- AlMg$_8$N (P3m1): ML-r²SCAN Young's modulus 67 GPa
- La4Ru2In (P1): ML-r²SCAN Young's modulus 41.0 GPa